ML-r2SCAN with HSE06's shift predicts that glassy SiBZrOxNy (Si:B:Zr = 74:16:10, O:N = 84:16) (remark: a learned potential made the glass; this method failed a lab check) has a predicted Tauc gap of 5.0 eV.

ML-r2SCAN with HSE06's shift predicts that glassy Ta0.87B0.13O2.37 (remark: a learned potential made the glass; this method failed a lab check) has a predicted Tauc gap of 4.7 eV.

ML-r2SCAN with HSE06's shift gives glassy Zr0.5Zn0.42Ta0.08O1.62 (remark: a learned potential made the glass; this method failed a lab check) a predicted Tauc gap of 4.8 eV.

ML-r2SCAN with HSE06's shift predicts that amorphous Si93Te7 oxynitride with 59% N (remark: a learned potential made the glass; this method failed a lab check) has a predicted Tauc gap of 4.2 eV.

ML-r2SCAN with HSE06's shift predicts that glassy Ga0.04Te0.36Se0.6 (remark: a learned potential made the glass; this method failed a lab check) has a predicted Tauc gap of 0.8 eV.

ML-r2SCAN with HSE06's shift gives glassy Zr0.52Ta0.38Ti0.1O2.19 (remark: a learned potential made the glass; this method failed a lab check) a predicted Tauc gap of 4.6 eV.

ML-r2SCAN with HSE06's shift gives glassy Ge0.29As0.1Se0.61 (remark: a learned potential made the glass; this method failed a lab check) a predicted Tauc gap of 1.5 eV.

ML-r2SCAN with HSE06's shift predicts that glassy HfSiOxNy (Hf:Si = 72:28, O:N = 40:60) (remark: a learned potential made the glass; this method failed a lab check) has a predicted Tauc gap of 3.4 eV.

ML-r2SCAN with HSE06's shift predicts that amorphous Te59Ta36Ti5 oxide (remark: a learned potential made the glass; this method failed a lab check) has a predicted Tauc gap of 3.8 eV.

ML-r2SCAN with HSE06's shift gives amorphous B53Co47 oxide (remark: a learned potential made the glass; this method failed a lab check) a predicted Tauc gap of 4.1 eV.

ML-r2SCAN with HSE06's shift predicts that glassy Sr0.87Na0.13O0.935 (remark: a learned potential made the glass; this method failed a lab check) has a predicted Tauc gap of 3.5 eV.

ML-r2SCAN with HSE06's shift gives glassy Ga0.34Zn0.23S0.43 (remark: a learned potential made the glass; this method failed a lab check) a predicted Tauc gap of 2.2 eV.

ML-r2SCAN with HSE06's shift predicts that glassy TiOxNy (O:N = 66:34) (remark: a learned potential made the glass; this method failed a lab check) has a predicted Tauc gap of 3.0 eV.

ML-r2SCAN with HSE06's shift gives amorphous Mg63Y19Si18 oxide (remark: a learned potential made the glass; this method failed a lab check) a predicted Tauc gap of 5.2 eV.

ML-r2SCAN with HSE06's shift gives glassy Al0.68Ti0.16Mg0.16O1.5 (remark: a learned potential made the glass; this method failed a lab check) a predicted Tauc gap of 4.5 eV.

ML-r2SCAN with HSE06's shift predicts that glassy Zn0.37Sn0.33In0.3O1.48 (remark: a learned potential made the glass; this method failed a lab check) has a predicted Tauc gap of 2.1 eV.

ML-r2SCAN with HSE06's shift gives glassy ZrLaYAlOxNy (Zr:La:Y:Al = 46:23:21:10, O:N = 45:55) (remark: a learned potential made the glass; this method failed a lab check) a predicted Tauc gap of 3.0 eV.

ML-r2SCAN with HSE06's shift predicts that BiPbBaOx glass (Bi:Pb:Ba = 52:34:14) (remark: a learned potential made the glass; this method failed a lab check) has a predicted Tauc gap of 2.8 eV.

ML-r2SCAN with HSE06's shift predicts that glassy Ta0.82Nb0.18O2.5 (remark: a learned potential made the glass; this method failed a lab check) has a predicted Tauc gap of 4.5 eV.

ML-r2SCAN with HSE06's shift gives glassy Zn0.76B0.24O1.12 (remark: a learned potential made the glass; this method failed a lab check) a predicted Tauc gap of 3.0 eV.

ML-r2SCAN with HSE06's shift gives glassy Si0.61Al0.25Ca0.14O1.735 (remark: a learned potential made the glass; this method failed a lab check) a predicted Tauc gap of 6.8 eV.

ML-r2SCAN with HSE06's shift gives amorphous Ga51As25Si24 oxide (remark: a learned potential made the glass; this method failed a lab check) a predicted Tauc gap of 4.3 eV.

ML-r2SCAN with HSE06's shift gives glassy SiSrOxNy (Si:Sr = 83:17, O:N = 68:32) (remark: a learned potential made the glass; this method failed a lab check) a predicted Tauc gap of 5.3 eV.

ML-r2SCAN with HSE06's shift predicts that amorphous Mg23Si8Se69 (remark: a learned potential made the glass; this method failed a lab check) has a predicted Tauc gap of 2.1 eV.